Ti3Pd5 on top of ZnSe(110) by ML-r2SCAN meta-GGA -> interfacial energy γ 0.48 J/m^2
ScGa on top of ZnO(000-1) by ML-r2SCAN meta-GGA -> interfacial energy γ -5.35 J/m^2
Ta2B on top of ZnS(001) by ML-r2SCAN meta-GGA -> interfacial energy γ 1.13 J/m^2
Ti3Pt on β-Ga2O3(-201) by ML-r2SCAN meta-GGA -> interfacial energy γ -3.57 J/m^2
Pd3Sn on top of Si(001) by ML-r2SCAN meta-GGA -> interfacial energy γ -0.02 J/m^2
AuSn on top of AlN(10-10) by ML-r2SCAN meta-GGA -> interfacial energy γ 1.89 J/m^2
Au on Ga2AsSb(110) by ML-r2SCAN meta-GGA -> interfacial energy γ 0.36 J/m^2
Ru on top of ZnS(110) by ML-r2SCAN meta-GGA -> interfacial energy γ 1.87 J/m^2
Nb6C5 on InAlP2(001) by ML-r2SCAN meta-GGA -> interfacial energy γ 0.85 J/m^2
PtTe on top of Cd2SeTe(110) by ML-r2SCAN meta-GGA -> interfacial energy γ 0.55 J/m^2
YB12 on top of ZnO(0001) by ML-r2SCAN meta-GGA -> interfacial energy γ -2.03 J/m^2
TiB2 on top of BP(110) by ML-r2SCAN meta-GGA -> interfacial energy γ 2.68 J/m^2
Sn on top of AlP(110) by ML-r2SCAN meta-GGA -> interfacial energy γ 0.77 J/m^2
NbRh3 on top of SiGe(001) by ML-r2SCAN meta-GGA -> interfacial energy γ -0.44 J/m^2
Ta on CdSe(0001) by ML-r2SCAN meta-GGA -> interfacial energy γ 0.14 J/m^2
Hf3Rh5 on CdSe(0001) by ML-r2SCAN meta-GGA -> interfacial energy γ 0.63 J/m^2